Estimates for ideal, clean interfaces

YNiSb(110)/ScNiBi(110) stack by ML-estimated r2SCAN+rVV10 -> ideal work of separation 3.1 J m-2
Lu2Ti2O7(100)/Sr2Ge(100) stack by ML-estimated r2SCAN+rVV10 -> ideal work of separation 1.06 J m-2
WB2(10-12)/SrSn(010) stack by ML-estimated r2SCAN+rVV10 -> ideal work of separation 1.59 J m-2
Cu3Au(100)/NiGe(001) stack by ML-estimated r2SCAN+rVV10 -> ideal work of separation 3.02 J m-2
P6222 NbGe2(0001) on Fm-3m Au(111) by ML-estimated r2SCAN+rVV10 -> ideal work of separation 2.46 J m-2
CoB(210)/VIr3(110) stack by ML-estimated r2SCAN+rVV10 -> ideal work of separation 4.76 J m-2
Pm-3m ThTe(100) on Pnnm CuSe2(010) by ML-estimated r2SCAN+rVV10 -> ideal work of separation 4.6 J m-2
P63/mcm Zr5Ge3(10-10) on Pnnm Pd2B(010) by ML-estimated r2SCAN+rVV10 -> ideal work of separation 4.07 J m-2
HfH2(112)/Zr3AlN(021) stack by ML-estimated r2SCAN+rVV10 -> ideal work of separation 2.67 J m-2
Tl(0001) deposited on Ta2Si(101) by ML-estimated r2SCAN+rVV10 (remark: this method has passed no lab check, and failed one on pairs that react) -> ideal work of separation 1.68 J m-2
Im-3m Fe(110) on P63/mmc NiSb(10-10) by ML-estimated r2SCAN+rVV10 -> ideal work of separation 2.33 J m-2
tetragonal MoO2(001)/PtGe(001) stack by ML-estimated r2SCAN+rVV10 -> ideal work of separation 1.45 J m-2